Surrogate-model predictions

Compound, Method, Remark, Result
cubic HfRu (110) on top of cubic Rb2PbCl6 (110), ML-estimated r2SCAN+rVV10, this method failed a lab check: work of separation, ideal work of separation (W_sep) 2.22 J/m2
rhombohedral Ti5Al2C3 (0001) on top of tetragonal Cu2CdSiTe4 (103), ML-estimated r2SCAN+rVV10, this method failed a lab check: work of separation, ideal work of separation (W_sep) 2.83 J/m2
β-W (110) on top of tetragonal BaTe2 (112), ML-estimated r2SCAN+rVV10, this method failed a lab check: work of separation, ideal work of separation (W_sep) 2.24 J/m2
Pnma Ni2Si(001) on Pbam Y4C5(010), ML-estimated r2SCAN+rVV10, -, ideal work of separation (W_sep) 3.49 J/m2
Pt(111) on Mo2C(111) (ζ-Fe2N structure), ML-estimated r2SCAN+rVV10, "this method has passed no lab check, and failed one on pairs that react", separation work 4.02 J/m2
Pm-3n Nb3Sn(110) on Immm V3B4(001), ML-estimated r2SCAN+rVV10, -, ideal work of separation (W_sep) 5.11 J/m2
cubic ZrC (100) on top of β-Mo2N (001), ML-estimated r2SCAN+rVV10, -, ideal work of separation (W_sep) 2.53 J/m2
rutile-structured GeO2 (100) with a TiAl (101) overlayer, ML-estimated r2SCAN+rVV10, this method failed a lab check: a work of adhesion's change between two substrates, separation work 3.54 J/m2